Estimates from a network trained on simulations for possibly hypothetical materials.

With ML-r2SCAN+rVV10, we obtain for C2/c LuNbO4(010) on P42/mnm Bi2MgO6(110), fit 2 a shortest nearest-neighbor distance across the interface of 2.09 angstrom.
Calculations on a NaBr(100)/FePt(101) junction with ML-r2SCAN+rVV10 yield a shortest nearest-neighbor distance across the interface of 2.80 angstrom.